Machine-learning estimates, not calculations

Fm-3m MgSe(100) on R-3 Ba2BiSbO6(01-12) was studied in estimated r2SCAN+rVV10, where its work of separation equals 0.69 J/m².
NiAl(110) on MgWO4(010) (wolframite structure) was studied in estimated r2SCAN+rVV10 (remark: this method failed a lab check: a work of adhesion's change between two substrates), where its work of separation equals 0.72 J/m².
Within estimated r2SCAN+rVV10, Fm-3m Na2Te(110) on P42/mmc PtS(101) is found to have a work of separation of 1.23 J/m².
hexagonal Ti3Se4(11-20) on fcc Cu(110) was studied in estimated r2SCAN+rVV10, where its work of separation equals 1.23 J/m².
Within estimated r2SCAN+rVV10, cubic MgPd(110) on α-Ga(100) is found to have a work of separation of 1.97 J/m².
P63/mmc Ti(10-11) on Pm-3m TmTl(100) was studied in estimated r2SCAN+rVV10, where its work of separation equals 3.1 J/m².
tetragonal La2O2Te(102) on orthorhombic CsPbBr3(010) was studied in estimated r2SCAN+rVV10, where its work of separation equals 0.79 J/m².
cubic RuAl(110) on MAX-phase V2GaC(0001) was studied in estimated r2SCAN+rVV10, where its work of separation equals 5.31 J/m².